Estimated by a model fitted to DFT

Q: What does ML-predicted r2SCAN+rVV10 give for the hexagonal NbSe2(0001)/hexagonal Be(0001) interface?
A: The interface separation energy is 0.66 J m-2.

Task: estimate the ML-predicted r2SCAN+rVV10 result for the hexagonal YCu5(0001)/orthorhombic SnS(100) interface (remark: this method failed a lab check: work of separation).
Answer: interface separation energy 1.45 J m-2

Q: What does ML-predicted r2SCAN+rVV10 give for the cubic YRh2(111)/tetragonal FePd(001) interface?
A: The interface separation energy is 3.83 J m-2.

Task: estimate the ML-predicted r2SCAN+rVV10 result for Im-3m Li(100) on P63/mmc Cr2AlC(0001).
Answer: interface separation energy 2.19 J m-2

Q: What does ML-predicted r2SCAN+rVV10 give for the tetragonal ThOTe(001)/rhombohedral RbLaSe2(10-14) interface?
A: The interface separation energy is 0.31 J m-2.

Task: estimate the ML-predicted r2SCAN+rVV10 result for Pm-3m KMgF3(110) on Fddd Ag2SO4(011).
Answer: interface separation energy 0.89 J m-2

Task: estimate the ML-predicted r2SCAN+rVV10 result for the cubic HfIr3(100)/cubic Rb2S(110) interface (remark: this method failed a lab check: work of separation).
Answer: interface separation energy 1.49 J m-2

Q: What does ML-predicted r2SCAN+rVV10 give for the tetragonal TiGa3(001)/orthorhombic Ca3Ti2O7(100) interface (remark: this method failed a lab check: work of separation)?
A: The interface separation energy is 2.14 J m-2.

Q: What does ML-predicted r2SCAN+rVV10 give for the hexagonal Sc5Si3(0001)/cubic PtSn2(111) interface?
A: The interface separation energy is 2.6 J m-2.

Task: estimate the ML-predicted r2SCAN+rVV10 result for I4/mcm Cr5B3(001) on P63/mmc MoS2(0001) (remark: this method failed a lab check: work of separation).
Answer: interface separation energy 2.43 J m-2

Q: What does ML-predicted r2SCAN+rVV10 give for Fm-3m LuS(100) on F-43m AlAs(100) (remark: this method failed a lab check: work of separation)?
A: The interface separation energy is 1.14 J m-2.

Task: estimate the ML-predicted r2SCAN+rVV10 result for the orthorhombic Fe3Al2Si4(001)/orthorhombic NaAlF4(010) interface (remark: this method failed a lab check: work of separation).
Answer: interface separation energy 0.43 J m-2

Q: What does ML-predicted r2SCAN+rVV10 give for P6/mmm BaAg5(0001) on Im-3m W(100)?
A: The interface separation energy is 2.86 J m-2.

Q: What does ML-predicted r2SCAN+rVV10 give for Fd-3m HfW2(110) on Cmcm BaPd(010)?
A: The interface separation energy is 2.33 J m-2.

Task: estimate the ML-predicted r2SCAN+rVV10 result for the hexagonal Ti3AlC2(0001)/cubic Rb2O(111) interface (remark: this method failed a lab check: work of separation).
Answer: interface separation energy 0.36 J m-2

Q: What does ML-predicted r2SCAN+rVV10 give for the monoclinic MoO2(10-1)/hexagonal Nb4AlC3(0001) interface?
A: The interface separation energy is 3.64 J m-2.

Task: estimate the ML-predicted r2SCAN+rVV10 result for the tetragonal Mo2N(001)/cubic ZnGa2O4(100) interface (remark: this method failed a lab check: work of separation).
Answer: interface separation energy 2.53 J m-2

Task: estimate the ML-predicted r2SCAN+rVV10 result for P63/mmc WB2(10-12) on Pm-3m Ti3AlN(100).
Answer: interface separation energy 3.94 J m-2

Q: What does ML-predicted r2SCAN+rVV10 give for the cubic UO3(100)/rhombohedral KErS2(10-14) interface?
A: The interface separation energy is 0.72 J m-2.

Q: What does ML-predicted r2SCAN+rVV10 give for the rhombohedral Ba3P2O8(0001)/cubic Rb2S(111) interface?
A: The interface separation energy is 0.8 J m-2.

Task: estimate the ML-predicted r2SCAN+rVV10 result for the cubic TaN(100)/cubic Na2O(110) interface (remark: this method failed a lab check: work of separation).
Answer: interface separation energy 1.52 J m-2

Task: estimate the ML-predicted r2SCAN+rVV10 result for the orthorhombic NiSb2(010)/tetragonal Ba4Sb2O(101) interface (remark: this method failed a lab check: work of separation).
Answer: interface separation energy 0.95 J m-2

Q: What does ML-predicted r2SCAN+rVV10 give for the W(110) (Im-3m)/monoclinic V2Se9(110) interface (remark: this method failed a lab check: work of separation)?
A: The interface separation energy is 2.97 J m-2.

Task: estimate the ML-predicted r2SCAN+rVV10 result for the hexagonal Hf2S(0001)/cubic AlAs(100) interface (remark: this method failed a lab check: work of separation).
Answer: interface separation energy 2.79 J m-2